Surrogate-model predictions

cubic GaN (100) covered by β′-NbRu (101) was studied in ML-r2SCAN+rVV10 (remark: this method failed a lab check: work of separation), where its W<sub>sep</sub> equals 5.02 J/m^2.
Within ML-r2SCAN+rVV10, Pnnm Ti2Se(010) on Fm-3m Na2S(111) (remark: this method failed a lab check: work of separation) is found to have a W<sub>sep</sub> of 0.77 J/m^2.
double perovskite Ca<sub>3</sub>WO<sub>6</sub> (001) covered by monoclinic Sr<sub>2</sub>B<sub>2</sub>O<sub>5</sub> (100) was studied in ML-r2SCAN+rVV10, where its W<sub>sep</sub> equals 1.08 J/m^2.
cubic PbSe (110) covered by tetragonal PbTiO<sub>3</sub> (100) was studied in ML-r2SCAN+rVV10, where its W<sub>sep</sub> equals 0.65 J/m^2.
tetragonal InGaP<sub>2</sub> (001) [zincblende (100)] covered by cubic Pd<sub>13</sub>Te<sub>3</sub> (100) was studied in ML-r2SCAN+rVV10 (remark: this method failed a lab check: work of separation), where its W<sub>sep</sub> equals 2.38 J/m^2.
orthorhombic CrB (021) covered by body-centered tetragonal In (101) was studied in ML-r2SCAN+rVV10, where its W<sub>sep</sub> equals 3.09 J/m^2.
I4/m Nb5Te4(100) on I-42m Zr3GeO8(101) was studied in ML-r2SCAN+rVV10 (remark: this method failed a lab check: work of separation), where its W<sub>sep</sub> equals 0.83 J/m^2.
aragonite-type LaBO<sub>3</sub> (011) covered by hexagonal SrAg<sub>5</sub> (0001) was studied in ML-r2SCAN+rVV10 (remark: this method failed a lab check: work of separation), where its W<sub>sep</sub> equals 1.14 J/m^2.
Within ML-r2SCAN+rVV10, tetragonal BaO<sub>2</sub> (001) covered by orthorhombic ZrGe<sub>2</sub> (010) (remark: this method failed a lab check: work of separation) is found to have a W<sub>sep</sub> of 4.12 J/m^2.
P213 ZrOS(110) on Fm-3m HgF2(110) was studied in ML-r2SCAN+rVV10, where its W<sub>sep</sub> equals 2.11 J/m^2.
fcc Al (110) covered by MoSi2-type TaNi<sub>2</sub> (110) was studied in ML-r2SCAN+rVV10, where its W<sub>sep</sub> equals 3.77 J/m^2.
Pm-3m Ca3SnO(110) on Pm-3m CsAu(110) was studied in ML-r2SCAN+rVV10, where its W<sub>sep</sub> equals 0.74 J/m^2.
α-Ga (111) covered by hexagonal Zr (0001) was studied in ML-r2SCAN+rVV10, where its W<sub>sep</sub> equals 3.11 J/m^2.
chalcopyrite-type CuPN<sub>2</sub> (100) covered by C40 TaGe<sub>2</sub> (0001) was studied in ML-r2SCAN+rVV10 (remark: this method failed a lab check: work of separation), where its W<sub>sep</sub> equals 2.66 J/m^2.
tetragonal BaAu<sub>2</sub>O<sub>4</sub> (101) covered by monoclinic MgV<sub>2</sub>O<sub>6</sub> (001) was studied in ML-r2SCAN+rVV10, where its W<sub>sep</sub> equals 1.29 J/m^2.
foordite SnNb<sub>2</sub>O<sub>6</sub> (100) covered by fcc Ag (111) was studied in ML-r2SCAN+rVV10 (remark: this method failed a lab check: work of separation), where its W<sub>sep</sub> equals 0.64 J/m^2.
Within ML-r2SCAN+rVV10, cubic LaCd (100) covered by hexagonal TiB<sub>2</sub> (10-12) is found to have a W<sub>sep</sub> of 2.99 J/m^2.
wurtz-stannite Cu<sub>2</sub>HgSiSe<sub>4</sub> (010) covered by fcc Cu (100) was studied in ML-r2SCAN+rVV10 (remark: this method failed a lab check: work of separation), where its W<sub>sep</sub> equals 1.31 J/m^2.
Within ML-r2SCAN+rVV10, pyrochlore Gd<sub>2</sub>Sn<sub>2</sub>O<sub>7</sub> (110) covered by cubic BaSnO<sub>3</sub> (110) is found to have a W<sub>sep</sub> of 1.53 J/m^2.
monoclinic Hf<sub>2</sub>Te (001) covered by tetragonal Ti<sub>2</sub>N (110) was studied in ML-r2SCAN+rVV10, where its W<sub>sep</sub> equals 2.29 J/m^2.
Fm-3m Pb(110) on Pnma YScO3(110) was studied in ML-r2SCAN+rVV10 (remark: this method failed a lab check: work of separation), where its W<sub>sep</sub> equals 0.69 J/m^2.
cubic PbS (111) covered by delafossite PtCoO<sub>2</sub> (0001) was studied in ML-r2SCAN+rVV10 (remark: this method failed a lab check: work of separation), where its W<sub>sep</sub> equals 1.84 J/m^2.
tetragonal MgSiAs<sub>2</sub> (101) covered by cubic TiN (100) was studied in ML-r2SCAN+rVV10 (remark: this method failed a lab check: work of separation), where its W<sub>sep</sub> equals 0.99 J/m^2.
B2 TiRe (100) covered by tetragonal MnIr (112) was studied in ML-r2SCAN+rVV10, where its W<sub>sep</sub> equals 4.9 J/m^2.
Within ML-r2SCAN+rVV10, P4/mmm CoPt(001) on Fm-3m NaI(110) (remark: this method failed a lab check: work of separation) is found to have a W<sub>sep</sub> of 0.91 J/m^2.
cubic Ca<sub>3</sub>SnO (110) covered by tetragonal Hf<sub>2</sub>Si (211) was studied in ML-r2SCAN+rVV10 (remark: this method failed a lab check: work of separation), where its W<sub>sep</sub> equals 1.36 J/m^2.
CdSb-type ZnAs (100) covered by fcc Ag (111) was studied in ML-r2SCAN+rVV10 (remark: this method failed a lab check: work of separation), where its W<sub>sep</sub> equals 1.15 J/m^2.
Within ML-r2SCAN+rVV10, hexagonal TaB<sub>2</sub> (0001) covered by cubic Nb<sub>3</sub>Ge (100) is found to have a W<sub>sep</sub> of 4.77 J/m^2.
Within ML-r2SCAN+rVV10, cubic BaMoO<sub>3</sub> (100) covered by cubic LaPt<sub>2</sub> (111) is found to have a W<sub>sep</sub> of 2.97 J/m^2.
Pmmn Ag3Sn(100) on R-3m PdCoO2(01-12) was studied in ML-r2SCAN+rVV10, where its W<sub>sep</sub> equals 1.51 J/m^2.
Within ML-r2SCAN+rVV10, cubic CdS (110) covered by tetragonal Cu<sub>2</sub>CdSiTe<sub>4</sub> (001) is found to have a W<sub>sep</sub> of 0.52 J/m^2.
I4/mmm Sr4P2O(110) on P21/c HfO2(10-1) was studied in ML-r2SCAN+rVV10, where its W<sub>sep</sub> equals 1.13 J/m^2.